Machine-learning estimates, not calculations

Crystal, Method, Remark, Work of separation [J/m²]
Mo₃Ga(100) [Pm3̄n]/V₂AlC(0001) [P6₃/mmc] stack, ML-predicted r²SCAN+rVV10, -, 5.16
C2/m Pt3Si(11-1) on Fdd2 PdF4(010), ML-predicted r²SCAN+rVV10, this method failed a lab check: work of separation, 3.39
Pd₃Te₂(021) [Cmcm]/CrB(021) [Cmcm] stack, ML-predicted r²SCAN+rVV10, -, 3.15
VTc(100) [Pm3̄m]/SrTl(100) [Pm3̄m] stack, ML-predicted r²SCAN+rVV10, -, 2.56
Pm-3m YB6(111) on P-3m1 MgCl2(0001), ML-predicted r²SCAN+rVV10, this method failed a lab check: work of separation, 0.21
Be(0001) deposited on rhombohedral trifluoride-structured AlF₃(011̄2), ML-predicted r²SCAN+rVV10, this method failed a lab check: a work of adhesion's change between two substrates, 0.36
HfB₂(101̄1) [P6/mmm]/Os(0001) [P6₃/mmc] stack, ML-predicted r²SCAN+rVV10, -, 4.65
Au(111) [Fm3̄m]/FePt(101) [P4/mmm] stack, ML-predicted r²SCAN+rVV10, -, 2.9
Ti₂AlC(0001) [P6₃/mmc]/Cu₃Al(021) [Pmmn] stack, ML-predicted r²SCAN+rVV10, -, 4.06
Rh₂P(110) [Fm3̄m]/CaI₂(0001) [P3̄m1] stack, ML-predicted r²SCAN+rVV10, this method failed a lab check: work of separation, 0.45
Pm-3m SrHg(100) on P-43m Cu3NbSe4(100), ML-predicted r²SCAN+rVV10, this method failed a lab check: work of separation, 1.71
NbSi₂(0001) [P6₂22]/InP(111)B [F4̄3m] stack, ML-predicted r²SCAN+rVV10, this method failed a lab check: work of separation, 2
CuAlTe₂(001) [I4̄2d]/Ba₂In₂O₅(100) [Ima2] stack, ML-predicted r²SCAN+rVV10, -, 2.93
Ca₂Si(100) [Pnma]/LuPO₄(110) [I4₁/amd] stack, ML-predicted r²SCAN+rVV10, -, 0.69
NiSi₂(110) [Fm3̄m]/Ni₅Ge₃(100) [C2] stack, ML-predicted r²SCAN+rVV10, -, 3.14
WN(101̄0) [P6̄m2]/KMgF₃(110) [Pm3̄m] stack, ML-predicted r²SCAN+rVV10, this method failed a lab check: work of separation, 0.65
Zn(0001) deposited on Ti-ended aluminium diboride-structured TiB₂(0001), ML-predicted r²SCAN+rVV10, "this method has passed no lab check, and failed one on pairs that react", 3.54
Au(100) [Fm3̄m]/CoSn₂(101) [I4/mcm] stack, ML-predicted r²SCAN+rVV10, -, 2.04
Fm-3m CoSi2(111) on Pm-3m Ti3InN(111), ML-predicted r²SCAN+rVV10, -, 3.58
MoN(101̄0) [P6₃mc]/Pt(110) [Fm3̄m] stack, ML-predicted r²SCAN+rVV10, -, 3.87
I4/mcm Mo5Si3(100) on Pnma CaH2(100), ML-predicted r²SCAN+rVV10, this method failed a lab check: work of separation, 2.09
Ti₂GaC(0001) [P6₃/mmc]/YbHg(110) [Pm3̄m] stack, ML-predicted r²SCAN+rVV10, -, 2.84
SrHg(100) [Pm3̄m]/TiSb₂(112) [I4/mcm] stack, ML-predicted r²SCAN+rVV10, -, 1.68
P63/mmc TiSe(10-10) on P3121 BiPO4(10-10), ML-predicted r²SCAN+rVV10, this method failed a lab check: work of separation, 1.28